Surrogate-model predictions for real and hypothetical materials (not first-principles results).

At the ML model of a learned potential level, a-As–Se–S (19 at.% As, 8 at.% Se and 73 at.% S) shows a mass density ρ_m of 2.60 g cm⁻³.